Values estimated by a neural network (not first-principles results)

ML-r²SCAN run on Hf8Co2Pd7Rh (#14) finished: formation energy with spin-orbit coupling = -0.7 eV/atom